To the reader: each result here is what a machine-learned model estimates the named functional would give, not a calculation or measurement. Some random noise has been added.

The table lists the ML-estimated r2SCAN solute segregation energy (energy with the dopant at its preferred interface site less that with it in the semiconductor) for Na at an interstitial site at the boundary between Ge(001) and a film of CoSi2 (remark: an idealized interface) as -2.05 eV.
Next is P substituting for Si located at the Si(001)/RhGa boundary (remark: an idealized interface), where ML-estimated r2SCAN puts the segregation energy (final minus initial energy as the dopant leaves the semiconductor interior for the best interface site) at -0.91 eV.
The ML-estimated r2SCAN number for the interface segregation energy (referenced to the dopant inside the semiconductor, negative if the best interface site attracts it) of one Be atom in place of a host Si atom at the buried interface of YGe (CrB type)-covered Si(111) (remark: an idealized interface) is about -1.4 eV.
In ML-estimated r2SCAN, the energy of segregation (dopant at the optimal interface site minus dopant in the semiconductor) associated with Zn at an interstitial site at the interface of ZrMo2 (relaxed from COD 1522745) on Si(111) (remark: an idealized interface) is -0.8 eV.
With ML-estimated r2SCAN, the solute segregation energy (energy with the dopant at its preferred interface site less that with it in the semiconductor) for one Ni atom in an interstitial position at the interface between V and Si(110) (remark: an idealized interface) is -1.6 eV.
Turning to the Zr interstitial in the interfacial region of YSn3 (relaxed from COD 4343790)/Ge(001) (remark: an idealized interface), the ML-estimated r2SCAN interface segregation energy (referenced to the dopant inside the semiconductor, negative if the best interface site attracts it) amounts to -2.3 eV.
System: the Gd3Si5/Ge(111) heterointerface hosting one B atom in place of a host Ge atom (remark: an idealized interface); functional: ML-estimated r2SCAN; segregation energy (dopant energy at the best interface site minus that inside the semiconductor): about -0.2 eV.
The ML-estimated r2SCAN prediction for the segregation energy per atom (most stable interface position minus a position inside the semiconductor) of N on a host lattice site in the interfacial region of Hf5Ge3/Si(110) (remark: an idealized interface) is -4.16 eV.
As for Sn at a site normally held by Si at the NbIr/SiGe(001) interface (remark: an idealized interface), the segregation energy (final minus initial energy as the dopant leaves the semiconductor interior for the best interface site) with ML-estimated r2SCAN comes out at -0.36 eV.
Our ML-estimated r2SCAN estimate of the dopant segregation energy (positive if the dopant prefers the semiconductor interior to every interface site) for an interface between Rh2Sn and Si(111) containing a single P atom replacing Si (remark: an idealized interface) is about -0.84 eV.
For the LaPb3 (relaxed from COD 1538830)/Ge(001) heterointerface hosting B occupying one Ge site (remark: an idealized interface), the interface segregation energy (lowest-energy interface site minus semiconductor bulk site) at the ML-estimated r2SCAN level of theory is about -1.0 eV.
In the ML-estimated r2SCAN description of TiSi (FeB type) on Ge(111) with the Bi_Ge substitutional defect at the interface (remark: an idealized interface), the segregation energy is -0.94 eV.
The entry for the ZrGa2 (relaxed from COD 1522709)/Ge(001) interface with a substitutional Zn atom (remark: an idealized interface) records the ML-estimated r2SCAN segregation energy (final minus initial energy as the dopant leaves the semiconductor interior for the best interface site) as -1.07 eV.
The interfacial segregation energy (energy at the preferred interface site, taking the semiconductor interior as zero) that ML-estimated r2SCAN assigns to a single C atom replacing Si at the Si(001) face beneath a layer of Sc (hcp) (remark: an idealized interface) is -1.0 eV.
